ordered BaHf0.5Zr0.5As2 (space group P2/m) was studied in ML-r2SCAN, where its bulk modulus equals 69 GPa.
Ac2MnNiO6 (space group C2/m) was studied in ML-r2SCAN+U and HSE06, where its electronic permittivity equals 5.70.
ordered CaTe0.5S0.5 (space group P4/mmm) was studied in ML-r2SCAN, where its bulk modulus equals 48.3 GPa.
Zr4V3CoCu3 (space group P4/mcc) was studied in ML-r2SCAN, where its plasma frequency equals 2.13 eV.
Cu4Ga3Pd6Pt2Si18Sr6 (space group R-3m) was studied in ML-r2SCAN, where its plasma frequency equals 3.18 eV.
Cu3La3PtSi6 (space group P-3) was studied in ML-PBEsol, where its phonon-limited resistivity at 300 K equals 32.6 μΩ cm.
Interstitial H in MoTe2 (space group P63/mmc) was studied in ML-HSE06 (remark: further charges may be stable), where its transition level above valence band (+1/0) equals 0.96 eV.
vanadium pentoxide (space group Cmcm) was studied in ML-r2SCAN+U (remark: without LO-TO splitting), where its highest zone-center phonon frequency equals 1067 cm-1.
Within ML-r2SCAN with hybrid band edges, the a-Y0.6P0.4O1.9/GaN interface (remark: a learned potential made the glass; this method failed a lab check) is found to have an electron barrier of 3.05 eV.
Hf5P6Ti (space group C2/m) was studied in ML-r2SCAN, where its shear modulus equals 87 GPa.
As3BiCa4O13 (space group C222) was studied in ML-HSE06, where its predicted band gap equals 4.87 eV.
The (02-21) face of ordered Sr1.5Ca1.5Al2O6 (space group R3) (from the bulk band edges) was studied in ML-HSE06, where its ionization energy equals 6.04 eV.
Within ML-r2SCAN+rVV10, NbP2S6V (space group C2) (remark: without LO-TO splitting) is found to have a highest zone-center phonon frequency of 571 cm-1.
Be2GaLiSe4 (space group I-42m) was studied in ML-r2SCAN+rVV10, where its formation energy equals -0.96 eV/atom.
ordered K1.5Na0.5MgC2O6 (space group R-3m) was studied in ML-r2SCAN+D4, where its bulk modulus equals 67 GPa.
the β-In0.25Ga1.75O3–β-Al0.75In0.5Ga0.75O3 heterointerface on β-AlGaO3(001) was studied in an ML model of a dielectric-dependent hybrid + SOC (remark: this method failed a lab check), where its hole barrier from the first layer into the second equals -0.13 eV.
InP/In0.8125Ga0.1875As0.4375P0.5625 on GaAs(110) was studied in ML-HSE06 + SOC (remark: this method failed a lab check), where its hole barrier from the first layer into the second equals -0.24 eV.
V_Ag in Ag2CdSe3SnTe (space group R-3) was studied in ML-r2SCAN+rVV10 with HSE06 band edges (remark: further charges may be stable), where its transition level above valence band (0/-1) equals 0.05 eV.
Within ML-r2SCAN+rVV10, P63/mmc Zr(0001) on I4/mmm WSi2(110) (remark: this method failed a lab check) is found to have a work of separation of 4.44 J/m².
Within ML-r2SCAN, Cu2Ni3Rh (space group C2/m) is found to have a bulk modulus of 202 GPa.
Within ML-r2SCAN, B2C2LaP2Th (space group Cm) is found to have a predicted band gap of 0.00 eV.
S9Sc2Zr3 (space group R-3m) was studied in ML-r2SCAN+rVV10, where its shear modulus equals 22.8 GPa.
the Cu host with Te solute at T = 850 K was studied in ML-r2SCAN, where its free energy of segregation to grain boundaries equals -0.92 eV.
non-crystalline Si0.82Ge0.13B0.05O1.666N0.206 was studied in ML-r2SCAN+rVV10 (remark: a learned potential made the glass), where its Young's modulus equals 74 GPa.
Within ML-r2SCAN+rVV10, the (11-1) face of Br4GdNa (space group P-1) is found to have a surface energy of 0.22 J/m2.
Within ML-DD-RSH-CAM, v_S in Al2In3S9Sc2YZn (space group C2/m) (remark: further charges may be stable) is found to have a transition level above valence band (0/-1) of 1.24 eV.
The (101) face of O7TaY3 (space group Cmcm) (from the bulk band edges) was studied in ML-r2SCAN, where its ionization energy equals 6.42 eV.
Within ML-r2SCAN+rVV10 with HSE06 band edges, LiF (110) with a Fe (110) overlayer is found to have an electron barrier of 5.52 eV.
SrSnO3 (001) with a Tl (0001) overlayer was studied in ML-r2SCAN+rVV10 with HSE06 band edges, where its electron barrier equals 0.29 eV.
Within ML-r2SCAN+rVV10, non-crystalline Bi61N26H13 (density 2.295 g/cm³) (remark: a learned potential made the glass) is found to have a formation energy of 0.09 eV/atom.
The (11-20) face of Ge3La6S14 (space group P3) (from the bulk band edges) was studied in ML-HSE06, where its ionization energy equals 4.89 eV.
The (011) surface of Sc3MgN (space group Imma) was studied in ML-r2SCAN, where its surface energy equals 1.43 J/m2.